Crystal & Symmetry & Case & Functional & Result \\
\hline
Pd3Zn2Al & P21/c & (100) surface & ML-RPBE & RPBE adsorption energy of C 4.2 eV \\
rhombohedral Sb$_{2}$Te$_{2}$Se & R$\bar{3}$m & (02$\bar{2}$1) surface & ML-BEEF-vdW, on RPBE's structures & BEEF-vdW hydrogen adsorption energy E$_{ads}$ 0.9 eV \\
SrAlAs & Pnma & (001) surface & an ML model of the study of adsorption in HSE06+D4 (starting from r²SCAN's structures) & O adsorption energy (HSE06+D4) -2.1 eV \\
hexagonal Sr$_{2}$Zn$_{6}$Se$_{3}$ & P$\bar{6}$2m & (10$\bar{1}$0) surface & ML-RPBE & RPBE adsorption energy of N 0.5 eV \\
cubic Ba$_{6}$BiO$_{8}$ & Fm$\bar{3}$m & (100) surface & ML-RPBE & RPBE adsorption energy of H -1.1 eV \\
NiInHfS3 & P-1 & (012) surface & ML-RPBE & RPBE adsorption energy of H 0.3 eV \\
monoclinic Sm$_{2}$C$_{2}$Te & C2/c & (101) surface & an ML model of the study of adsorption in HSE06 (starting from r²SCAN's structures) & HSE06 ΔE$_{ads}$(H) -0.1 eV \\
orthorhombic TiRh$_{2}$ & Pnma & (013) surface & an ML model of the study of adsorption in HSE06+D4 (starting from r²SCAN's structures) & F adsorption energy (HSE06+D4) -1.8 eV \\
tetragonal W$_{3}$Hf$_{2}$ & I4$_{1}$/amd & (116) surface & ML-r²SCAN & r2SCAN-calculated adsorption energy E$_{ads}$ for OH -2.3 eV \\
orthorhombic ScHf$_{2}$Bi & Cmcm & (010) surface & ML-RPBE & RPBE adsorption energy of O -1.4 eV \\
tetragonal Ca$_{2}$CoCuGe$_{2}$Hf$_{2}$ & P$\bar{4}$m2 & (112) surface & ML-RPBE & RPBE adsorption energy of N -1.6 eV \\
Hf2Bi2N & R-3m & (01-18) surface & an ML model of the study of adsorption in HSE06+D4 (starting from r²SCAN's structures) & energy of adsorption of CO from the D4-corrected HSE06 hybrid functional -1.3 eV \\
orthorhombic Er$_{4}$CuS$_{3}$ & Cmmm & (151) surface & ML-RPBE & RPBE adsorption energy of Cl -2.3 eV \\
KTi₉Ta₃C₈O₆ & P31m & (10-10) face & ML-RPBE & RPBE adsorption energy of H -0.6 eV \\
tetragonal Nb$_{3}$Fe$_{4}$Ga & I4/mmm & (101) surface & ML-RPBE & RPBE adsorption energy of H -0.7 eV \\
Ca2ZrRuO6 & P21/c & (211) surface & ML-RPBE & RPBE adsorption energy of Cl -1.2 eV \\
orthorhombic Hf$_{3}$ThNi$_{8}$Ge$_{8}$ & Cmmm & (010) surface & ML-r²SCAN & r2SCAN-calculated adsorption energy E$_{ads}$ for CH$_{3}$ 0.3 eV \\
monoclinic Y$_{8}$PtIn$_{2}$ & C2/m & (10$\bar{1}$) surface & an ML model of the study of adsorption in HSE06 (starting from r²SCAN's structures) & HSE06 ΔE$_{ads}$(O) -3.7 eV \\
AgNiSe2 & R-3m & (0001) surface & an ML model of the study of adsorption in HSE06+D4 (starting from r²SCAN's structures) & H adsorption energy (HSE06+D4) 0.1 eV \\
trigonal KZrCu$_{2}$P$_{2}$ & P$\bar{3}$m1 & (0001) surface & ML-RPBE & RPBE adsorption energy of O -0.1 eV \\
HfPd2In5 & I4/mmm & (116) surface & ML-RPBE & RPBE adsorption energy of H -0.1 eV \\
hexagonal ScCr$_{6}$P$_{4}$ & P$\bar{6}$m2 & (10$\bar{1}$3) surface & an ML model of the study of adsorption in HSE06+D4 (starting from r²SCAN+rVV10's structures) & H adsorption energy (HSE06+D4) -1.1 eV \\
ScFe2Pt9 & Pmmn & (001) surface & ML-RPBE & CO adsorption energy (RPBE) -1.3 eV \\
monoclinic In$_{8}$Sn$_{3}$ & C2/m & (211) surface & an ML model of the study of adsorption in HSE06+D4 (starting from r²SCAN's structures) & H adsorption energy (HSE06+D4) 0.4 eV \\
tetragonal Mn$_{2}$Co$_{4}$SiAs & P4/mmm & (112) surface & ML-RPBE & RPBE adsorption energy of C 1.7 eV \\
tetragonal Ca$_{4}$HgO$_{5}$ & I4/m & (100) surface & an ML model of the study of adsorption in HSE06+D4 (starting from r²SCAN's structures) & H adsorption energy (HSE06+D4) -0.6 eV \\
Sc2Pt & I4/mmm & (213) surface & an ML model of the study of adsorption in HSE06 (starting from r²SCAN's structures) & HSE06 ΔE$_{ads}$(F) -3.0 eV \\
hexagonal Zr$_{3}$Cu$_{4}$Mg$_{2}$ & P$\bar{6}$2m & (11$\bar{2}$1) surface & ML-r²SCAN & r2SCAN-calculated adsorption energy E$_{ads}$ for H$_{2}$O -1.1 eV \\
tetragonal Y$_{5}$Cu$_{2}$Ag & I4/mcm & (111) surface & ML-RPBE & RPBE adsorption energy of N -2.6 eV \\
tetragonal OBi$_{4}$Zn$_{3}$ & P4/mmm & (001) surface & ML-RPBE & CO adsorption energy (RPBE) -0.1 eV \\
monoclinic Ag$_{2}$MgGeTeS$_{3}$ & Cm & (11$\bar{1}$) surface & ML-RPBE & RPBE adsorption energy of N 1.7 eV \\
rhombohedral Zr$_{3}$VN$_{4}$ & R$\bar{3}$m & (01$\bar{1}$8) surface & an ML model of the study of adsorption in HSE06+D4 (starting from r²SCAN's structures) & energy of adsorption of OH from the D4-corrected HSE06 hybrid functional -1.7 eV \\